Rough figures, taken from calculations and perturbed at random.

For the single-vacancy formation energy of migration of the Nb<sub>Ni</sub>–V<sub>Ni</sub> pair in Ni, approximate r²SCAN yields about 1.72 eV.
For the single-vacancy formation energy for W migration by the vacancy mechanism in Al (Fm-3m, fcc, on Al's site, paired with a vacancy of Al), the approximate r²SCAN value is about 0.85 eV.
We consider migration of the Mo<sub>Ag</sub>–V<sub>Ag</sub> pair in Ag, for which the approximate r²SCAN single-vacancy formation energy is 0.52 eV.
Approximate r²SCAN predicts the single-vacancy formation energy for migration of the Co<sub>Ti</sub>–V<sub>Ti</sub> pair in hcp Ti (remark: The search reached its limit of time before it had tried every likely hop, so a lower path is likelier than usual) to be 2.7 eV.
Evaluating the single-vacancy formation energy for migration of the Re<sub>Ag</sub>–V<sub>Ag</sub> pair in Ag (remark: The lowest form has the vacancy as far from the guest as the definition allows, so they may repel, and be kept together only by the definition) with approximate r²SCAN gives about 0.96 eV.
Approximate r²SCAN single-vacancy formation energy for In migration by the vacancy mechanism in W (Im-3m, bcc, on W's site, paired with a vacancy of W): 3.80 eV.
The approximate r²SCAN single-vacancy formation energy for migration of the In<sub>Ni</sub>–V<sub>Ni</sub> pair in Ni is 1.71 eV.
Here the single-vacancy formation energy for migration of the Ta<sub>Ru</sub>–V<sub>Ru</sub> pair in Ru is given by approximate r²SCAN as 2.54 eV.
The value we adopt for the approximate r²SCAN single-vacancy formation energy of Mo migration by the vacancy mechanism in Cu (Fm-3m, fcc, on Cu's site, paired with a vacancy of Cu) is 0.4 eV.
The approximate r²SCAN prediction for the single-vacancy formation energy of migration of the Re<sub>W</sub>–V<sub>W</sub> pair in W (remark: The final single points moved r2SCAN's barrier by +0.27 eV, so it depends on the k-points, or on which electronic state a run finds) is about 3.8 eV.
Going by approximate r²SCAN, the single-vacancy formation energy for vanadium migration by the vacancy mechanism in Ir (Fm-3m, fcc, on Ir's site, paired with a vacancy of Ir) should be 1.71 eV.
Evaluating the single-vacancy formation energy for migration of the Au<sub>Rh</sub>–V<sub>Rh</sub> pair in Rh with approximate r²SCAN gives about 1.6 eV.
In the approximate r²SCAN description of migration of the Ta<sub>Nb</sub>–V<sub>Nb</sub> pair in Nb, the single-vacancy formation energy is about 2.89 eV.
If you need the single-vacancy formation energy for Ti migration by the vacancy mechanism in Mo (Im-3m, bcc, on Mo's site, paired with a vacancy of Mo), approximate r²SCAN gives about 3.1 eV.
[approximate r²SCAN] The single-vacancy formation energy for migration of the Al<sub>Rh</sub>–V<sub>Rh</sub> pair in Rh is 1.9 eV.
For migration of the Ta<sub>Ru</sub>–V<sub>Ru</sub> pair in Ru, approximate r²SCAN gives the single-vacancy formation energy as 2.49 eV.
